About these data: all values are estimated by a machine-learned model of the named method and are neither calculated nor measured. Some random noise has been added.

Estimated binding energy for the nearest-neighbour configuration of C substituting for N and a single Hf interstitial in β-Si3N4 (remark: all defects neutral) (ML-HSE06): 4.8 eV.
The entry for a single Be atom replacing Ga as a nearest neighbour of the W_In substitutional defect in InGaZnO4 (P2/m) records the ML-HSE06 pair binding energy (energy of the isolated neutral defects minus that of the neutral pair) as about 1.8 eV.
Result for a single Hf atom replacing Zn next to one Mo atom in an interstitial position in ZnTe, ML-HSE06 level, neutral-state binding energy: 1.4 eV.
In the case of an empty O lattice site next to Pt occupying one Si site in α-quartz SiO2, the pair dissociation energy (energy needed to split the neutral pair into isolated neutral defects) from ML-HSE06 is 4.72 eV.
Estimated binding energy (energy released when two neutral defects form a neutral pair) for P on the Zn sublattice in the first coordination shell of the Cu_i defect in zinc-blende ZnS (ML-HSE06): about 2.0 eV.
For the first-neighbour pair formed by O at an interstitial site and C on the O sublattice in θ-Al2O3, the association energy (energy released on pairing, with all species neutral) expected from ML-HSE06 is 3.1 eV.
We consider GaN (P63mc) containing the Ti_i defect and Sb on the N sublattice as nearest neighbours, for which the ML-HSE06 binding energy (neutral pair relative to its separate neutral parts, positive if bound) is 0.9 eV.
The pair binding strength (energy by which the neutral pair lies below its separate neutral constituents) obtained with ML-HSE06 for AlAs (F-43m) with the As monovacancy sitting right next to F on the As sublattice is 2.2 eV.
With ML-HSE06, the defect-pair binding energy for zinc-blende BAs with Ru at an interstitial site sitting right next to the Cr_B substitutional defect (remark: all defects neutral) is about 2.3 eV.
For Ti substituting for Y in the first coordination shell of the Cu-on-Y substitution in bixbyite Y2O3 (remark: all defects neutral), the pair binding energy at the ML-HSE06 level of theory is 4.63 eV.
Checked the ML-HSE06 pair stabilization energy (energy saved by combining two neutral defects into a neutral complex) for Ru at an interstitial site and one vanadium atom in an interstitial position on neighbouring sites in anatase TiO2 and got about 1.1 eV.
Modelling interstitial N adjacent to an empty S lattice site in MoS2 (P63/mmc) (remark: all defects neutral) with ML-HSE06, one finds that the binding energy is 4.3 eV.
The ML-HSE06 result for the binding energy (separated minus paired, all defects neutral) of the 1NN complex of the Al_i defect with Br substituting for O in quartz-type GeO2 is 0.2 eV.
Checked the ML-HSE06 pair binding energy for one Sc atom in place of a host Sn atom paired with the Cl_i defect at nearest-neighbour distance in SnO2 (P42/mnm) (remark: all defects neutral) and got 1.4 eV.
For a pair of adjacent defects in monolayer MoS2 comprising one Te atom in place of a host S atom and the Al_Mo substitutional defect, the complex binding energy (sum of the two neutral formation energies minus that of the neutral pair) expected from ML-HSE06 is 0.47 eV.
For reference, the ML-HSE06 neutral-pair binding energy for a complex of the O vacancy and substitutional Na on the Y site at nearest-neighbour separation in Y2O3 is 7.2 eV.
